Estimates, from a fitted model

Columns: ML-estimated highest phonon frequency ω_max [cm⁻¹]; ML-estimated Debye characteristic temperature [K]; ML-estimated room-temperature thermal conductivity [W/mK]; ML-estimated nanoindentation hardness [GPa]
Sr2Fe0.52Ni0.48Te0.91O6 is 756 420 2.68 7.2
Gd2MnRuO6 is 643 390 2.62 10.0
Tb2Pb2Se7 is 201 180 0.77 1.55
P-6c2 RbTa(SiO3)3 is 1171 460 2.53 7.9
NaBaS2 is 332 240 1.52 1.47
TlO2 is 635 260 6.0 4.05
V2CuO4 is 683 490 3.59 8.1
ditungsten pentoxide is 884 400 23.5 10.7
Rb2NaSc0.99Sn0.01F6 is 509 350 1.76 1.85
Zn2TlS2 is 322 200 1.32 1.20
tetragonal NaAgB2 (P42/mmc) is 1217 380 13.1 5.1
Ta2Pb3Se3O17 is 960 270 1.34 2.96
Sn0.9956Te0.95S0.05 is 64.2 200 2.22 0.57
Cs2NaN0.99Cr0.01Cl6 is 612 160 0.55 0.67
trigonal rubidium hexafluorostannate(IV) (P-3m1) is 565 220 2.32 1.03
YIn3B4O12 is 1338 510 4.69 8.3
LaCo2Sb2 is 236 280 12.3 4.30
BaK2Mo2O8 is 914 280 1.66 2.41
Ni2FeH6 is 1484 580 20.0 4.08
Sr2YFeO5 is 683 430 4.02 6.1
ReS8Y3 is 429 300 2.32 4.26
RbYTe3O8 is 780 240 1.20 3.25
CoWMoO6 is 887 440 4.04 8.2
Co2P2SO9 is 1311 470 2.59 5.6
ErAl6CoO12 is 860 770 4.51 15.6
VCr2Te4 is 255 200 1.66 2.77
Fe3O7Y2 is 711 550 6.4 11.4
KBa2IO6 is 722 320 1.42 3.65
Cu3Cs0.784K0.196Se0.05 is 260 180 25.7 2.54
Si4PbO9 is 1181 450 2.27 7.2
Li2Sr(WO4)2 is 932 340 1.61 4.38
germanium(II) oxide is 571 380 6.4 3.52